formula & symmetry & system & functional & surface energy [J/m²] \\
\hline
Ca2Ba(IrO3)3 & P-1 & (010) surface & ML-r2SCAN+U & 1.05 \\
chalcopyrite ZnSnSb2(1 1 1) surface & - & - & ML-r2SCAN+rVV10 & 0.70 \\
Mo2N(10-11) surface & P-31m & - & ML-r²SCAN & 2.66 \\
CaY2S4(1 0 1) surface & Pnma & - & ML-r2SCAN+rVV10 & 0.91 \\
Ba2Sr3Se2S3 & P-3m1 & (01-11) surface & ML-r2SCAN+rVV10 & 0.56 \\
MnCo2In8(0 1 0) surface & Cmmm & - & ML-r²SCAN & 0.76 \\
Mo3Re2Pt(1 1 0) surface & P4132 & - & ML-r²SCAN & 2.98 \\
Li3AgH4(0 1 1) surface & Immm & - & ML-r2SCAN+rVV10 & 0.52 \\
Na2LiF3(1 1 4) surface & Immm & - & ML-r²SCAN & 0.48 \\
Na2W2O7(0 1 0) surface & C2/m & - & ML-r²SCAN & 0.32 \\
KPtGa2(10-14) surface & R-3m & - & ML-r²SCAN & 0.52 \\
Ta2LaC(0 1 0) surface & Cmcm & - & ML-PBEsol & 1.01 \\
V3Cr2(1 1 0) surface & I4/mmm & - & ML-r²SCAN & 2.58 \\
Hf2ZrCo3 & Cmmm & (010) surface & ML-r²SCAN & 2.13 \\
Au3BeAl5 & Imm2 & (110) surface & ML-r²SCAN & 1.20 \\
CaZnSiO4(1 0 0) surface & Pnma & - & ML-r²SCAN & 1.01 \\
Ba4CdSi2N6(0 1 0) surface & Fddd & - & ML-r2SCAN+rVV10 & 0.83 \\
Sc2GeN(20-21) surface & P63/mmc & - & ML-r²SCAN & 1.42 \\
LiMg3ScTe5 & C2 & (30-1) surface & ML-r2SCAN+rVV10 & 0.48 \\
PbTcO4(0 1 0) surface & P21/c & - & ML-r²SCAN & 0.40 \\
Zr2Te3(01-15) surface & R-3 & - & ML-r2SCAN+rVV10 & 0.74 \\
Y3Pt & P42/n & (101) surface & ML-PBEsol & 1.17 \\
SrMgSi & Pnma & (011) surface & ML-PBEsol & 0.80 \\
La4LuON4(1 1 -1) surface & C2/m & - & ML-r2SCAN+rVV10 & 1.16 \\